Properties predicted by machine learning.

ML-r2SCAN+U gives Ca2VF8 (space group I-42m) an electron effective mass m* of 12 mₑ. ML-r²SCAN gives the interchange of one Co atom and one Ge atom in SrCoGe (space group P63/mmc) (charge: 0) a close anti-site pair energy of 1.4 eV. ML-r²SCAN gives tungsten in palladium at 800 K an intergranular segregation free energy of -0.1 eV. ML-r2SCAN+rVV10 predicts that a-Y0.59Sr0.24B0.17O1.38 (remark: a learned potential made the glass) has an energy of formation from the elements of -3.5 eV per atom. ML-r2SCAN+rVV10 gives C30H30O6S2 (space group C2) an E_form of -0.2 eV per atom. ML-r2SCAN+rVV10 gives amorphous Si62Al22P16 oxide (remark: a learned potential made the glass) an E of 68 GPa. ML-HSE gives amorphous silicon strontium oxynitride (Sr/(Si+Sr) = 0.34, N/(N+O) = 0.27) (remark: a learned potential made the glass) a predicted band gap including tail states of 4.3 eV. ML-r²SCAN predicts that a (40-1) slab of LiTlZnSe2 (space group C2/m) has a surface energy per unit area of 0.2 J/m^2. ML-r²SCAN gives a-Ti0.75W0.25O2.25 (remark: a learned potential made the glass) an εs of 23. ML-r2SCAN+rVV10 with HSE06 band edges gives LiGa (111) (Fd-3m) deposited on MoS2 (0001) (R3m) (remark: this method failed a lab check) a barrier height ΦBn of 0.4 eV. ML-r²SCAN gives a (100) slab of La3ZnO (space group Pm-3m) a surface energy per unit area of 0.9 J/m^2. ML-r²SCAN predicts that a (102) slab of CaIrO4 (space group Pbcm) has a work function φ of 5.9 eV. ML-HSE predicts that F on Te's site in AgInTe2 (space group I-42d) (remark: further charges may be stable) has an acceptor ionization energy (0/-) of 0.7 eV. ML-HSE06+D3 predicts that a neutral missing Se atom in Bi4SnSe7 (space group P-3m1) (selenium-rich environment) has a ΔEf of 1.9 eV. ML-r²SCAN predicts that amorphous S45In27Al21Te7 oxide (remark: a learned potential made the glass) has an εs of 8. ML-r²SCAN predicts that Ag2In2GeS6 (space group Cc) has an electron effective mass m* of 0.24 mₑ. ML-r2SCAN+rVV10 predicts that a (110) slab of Ag2P2Se6 (space group P4/mbm) (from the bulk band edges) has a VBM depth below vacuum of 5.2 eV. ML-r²SCAN predicts that BaCoO2 (space group C2) has an effective mass (holes) of 6 mₑ. ML-r2SCAN+rVV10 gives bilayer NbMnTe4 (remark: this method failed a lab check) a work of separation of 0.37 J/m^2. ML-r2SCAN+rVV10 predicts that NaF (100) (Fm-3m)/CaSnO3 (001) (Pnma) (remark: this method failed a lab check) has a work of separation of 0.7 J/m^2. ML-r2SCAN+rVV10 with HSE06 band edges predicts that a substitutional Sn impurity at the Bi site in Bi2Se3 (bismuth selenide) (space group C2/m) (growth conditions giving the lowest defect formation energy) (remark: further charges may be stable) has a midgap formation energy of 0.4 eV. ML-GGA-PBEsol gives ZnCrTc2 (space group Fm-3m) a bulk modulus of 251 GPa. ML-r2SCAN with hybrid band edges predicts that the interface between Sr0.8Ta0.2O1.11P0.12 and Si (remark: a learned potential made the glass; this method failed a lab check) has a ΔEc (insulator minus the semiconductor) of 1.2 eV. ML-r²SCAN gives largely disordered Sc3Os/HfO2, with 7 interfacial O atoms per nm² (remark: a learned potential made the glass) an unrelaxed work of adhesion of 3.9 J/m^2.